Rough figures, taken from calculations and perturbed at random.

Approximate r2SCAN minimum energy found with respect to the nearest pair for charge 0 and defect–defect distance 3.3 Å for N on O's site next to P on Si's site in HfSiO4 (I41/amd): 0.81 eV.
Density functional theory with approximate HSE06 puts the charge-state transition level (0/−1) under the CBM for a Be–P defect pair (Be$_{C}$–P$_{C}$) in diamond (C) at about 3.4 eV.
If you need the conduction band lineup (second layer measured from the first layer) for the Ba$_{0.5}$Sr$_{0.5}$Zr$_{0.25}$Ge$_{0.75}$O$_{3}$/NaTaO$_{3}$ heterojunction grown on Ba$_{0.5}$Sr$_{0.5}$Zr$_{0.25}$Ge$_{0.75}$O$_{3}$(001) (remark: this method failed a lab check: barrier for electrons), approximate dielectric-dependent hybrid with spin–orbit coupling gives 0.04 eV.
Result for In on Sn's site next to In on Sn's site in α-SnO (P4/nmm), approximate r2SCAN level, charge-state transition level (0/−1) referenced to the VBM: about -0.1 eV.
